Neither calculated nor measured, every value below is a machine-learned model's estimate of what the named method would find. Some random noise has been added.

Estimated DFT-r2SCAN | the arsenic-on-Si substitution at the interface of CuAl on silicon(110) (remark: an idealized interface) | energy of segregation (dopant at the optimal interface site minus dopant in the semiconductor) | -1.28 eV
For the B_Ge substitutional defect in the interfacial region of La5Si3/germanium(100) (remark: an idealized interface), the segregation energy (minimum dopant energy over interface sites minus its energy within the semiconductor) expected from estimated DFT-r2SCAN is about -0.6 eV.
The association energy (energy released on pairing) for neutral pair from neutral constituents that estimated DFT-HSE06 assigns to an O–Ta defect pair (O_Si–Ta_i) in silicon is about 2.44 eV.
System: the Sc$_\text{W}$–F$_\text{i}$ center in 2H-tungsten(IV) selenide; functional: estimated DFT-HSE06; binding energy (positive if they attract) (between neutral defects): 1.2 eV.
Applied to an interface between tungsten (bcc) and germanium(100) containing phosphorus occupying one Ge site (remark: an idealized interface), estimated DFT-r2SCAN gives the segregation energy (dopant energy at the best interface site minus that inside the semiconductor) as -1.27 eV.
The estimated DFT-HSE06 number for the binding energy of the complex for neutral defects (isolated defects minus complex) of the Te–Au complex (Te_Si–Au_i) in Si-I is 1.0 eV.
[estimated r²SCAN+rVV10] The film-substrate work of separation (including relaxation, with the impurity remaining on the surface where it is more stable) for the nickel(001)/yttrium orthosilicate (-111) junction incorporating 2.6e14 atoms/cm² of zirconium (remark: this method failed a lab check: a work of adhesion's change between two substrates) is 2.1 J m-2.
In the case of the Ru_Si–Auᵢ pair in zinc-blende Si₀.₅Ge₀.₅ (F4̄3m, an ordered alloy), the E_b for neutral defects (positive if bound) from estimated DFT-HSE06 is about 1.90 eV.
The defect-defect binding energy that estimated DFT-HSE06 assigns to substitutional nitrogen on the Mo site and an added titanium atom on top of the layer side by side in 1L-MoTe2 (remark: all defects neutral) is about 3.5 eV.
What does estimated DFT-HSE06 give for the pairing energy (neutral pair from neutral constituents, positive means attraction) of substitutional copper complexed with substitutional tin in germanium? 0.15 eV.
Q: What is the estimated DFT-r2SCAN bulk-to-interface segregation energy for an extra iron atom between lattice sites at the junction of tungsten (bcc) and silicon(110) (remark: an idealized interface)? A: about -1.8 eV.
Q: What is the estimated DFT-r2SCAN relaxed separation work (lower of the values for leaving the impurity on the film or on the substrate) for the tin(100)/β-gallia-structured gallium oxide (100) boundary decorated with chlorine at a coverage of 1.08 ML (remark: not checked against measurements)? A: 0.0 J m-2.
Property: E$_{b}$ (neutral pair from neutral constituents, positive means attraction); system: a substitutional yttrium impurity at the silicon site complexed with a substitutional ruthenium impurity at the zirconium site in ZrSiO$_{4}$ (I4$_{1}$/amd, #141); estimated DFT-HSE06 value: about 1.21 eV.
The association energy (energy released on pairing) for neutral defects obtained with estimated DFT-HSE06 for the Si_Sn–Se_O pair in cassiterite (tin(IV) oxide) is 0.9 eV.
